Estimated by a model fitted to DFT

At the surrogate r2SCAN+rVV10 level, the interface between Rh (111) and YTaO$_4$ ($\bar{1}$11) (remark: this method failed a lab check: a work of adhesion's change between two substrates) shows a separation work of 1.17 J/m^2.
According to surrogate r2SCAN+rVV10, a film of cubic Ag (110) on cubic Sc$_4$C$_3$ (110) (remark: this method failed a lab check: work of separation) has an ideal work of separation (W$_{sep}$) of 1.79 J/m^2.